{"compound": "Be7Cd24NbTe32", "space_group": "Cm, No. 8", "method": "ML-HSE06", "predicted electronic band gap [eV]": 1.02}
{"compound": "LiScAs2O7", "space_group": "C2, No. 5", "method": "ML-HSE06", "predicted electronic band gap [eV]": 6.00}
{"compound": "Rb2TeBr2Cl4", "space_group": "I4/mmm, No. 139", "method": "ML-HSE06", "predicted electronic band gap [eV]": 2.69}
{"compound": "CaYAsSe", "space_group": "R3m, No. 160", "method": "ML-HSE06", "predicted electronic band gap [eV]": 1.07}
{"compound": "Ba2Al3BiP2O14", "space_group": "P2_1, No. 4", "method": "ML-HSE06", "predicted electronic band gap [eV]": 4.14}
{"compound": "Li3SnCl7", "space_group": "Cm, No. 8", "method": "ML-DD-r2SCANH with spin-orbit coupling", "predicted electronic band gap [eV]": 5.84}
{"compound": "Hg2Ta2TeO10", "space_group": "Pbca, No. 61", "method": "ML-HSE06", "predicted electronic band gap [eV]": 3.47}
{"compound": "Ho2MgGeS6", "space_group": "Pca2_1, No. 29", "method": "ML-HSE06", "remark": "4f levels left out", "predicted electronic band gap [eV]": 2.88}
{"compound": "BiMgZnO4", "space_group": "Imma, No. 74", "method": "ML-HSE06 with spin-orbit coupling", "predicted electronic band gap [eV]": 0.07}
{"compound": "SrCaOTe", "space_group": "P4/nmm, No. 129", "method": "ML-HSE06", "predicted electronic band gap [eV]": 2.66}
{"compound": "Lu7Y8FeO16(O2)8", "space_group": "Cm, No. 8", "method": "ML-HSE06", "predicted electronic band gap [eV]": 3.42}
{"compound": "calcium dibromide (CaBr2)", "space_group": "P4_2/mnm, No. 136", "method": "ML-GW (G0W0 from HSE06)", "predicted electronic band gap [eV]": 7.61}
{"compound": "Sc2MoO6", "space_group": "P2_1/c, No. 14", "method": "ML-GW (G0W0 from r2SCAN)", "predicted electronic band gap [eV]": 3.85}
{"compound": "Cd5BeSe4Br4", "space_group": "Cmm2, No. 35", "method": "ML-HSE06", "predicted electronic band gap [eV]": 2.53}
{"compound": "Li3MgAgF6", "space_group": "P1, No. 1", "method": "ML-HSE06", "predicted electronic band gap [eV]": 4.89}
{"compound": "Y2ScAs6Ir4", "space_group": "I4mm", "method": "ML-HSE06", "predicted electronic band gap [eV]": 0.00}
{"compound": "RbAuThS3", "space_group": "Cmcm", "method": "ML-HSE06", "predicted electronic band gap [eV]": 3.00}
{"compound": "Hf(TeO3)2", "space_group": "Pa-3", "method": "ML-G0W0 with spin-orbit coupling", "predicted electronic band gap [eV]": 5.89}
{"compound": "Ti6Ir5Cu", "space_group": "Immm, No. 71", "method": "ML-HSE06", "predicted electronic band gap [eV]": 0.00}
{"compound": "C2H5N3O2", "space_group": "P21", "method": "ML-HSE06", "predicted electronic band gap [eV]": 5.32}
{"compound": "Na2BiSbTe4", "space_group": "P2/m, No. 10", "method": "ML-HSE06", "predicted electronic band gap [eV]": 1.24}
{"compound": "Gd2SeBr2", "space_group": "R-3m, No. 166", "method": "ML-HSE06", "predicted electronic band gap [eV]": 0.00}
{"compound": "PtSb5Se8", "space_group": "F-43m, No. 216", "method": "ML-HSE06", "predicted electronic band gap [eV]": 0.00}
{"compound": "LaBr2F", "space_group": "I-4, No. 82", "method": "ML-HSE06", "predicted electronic band gap [eV]": 5.21}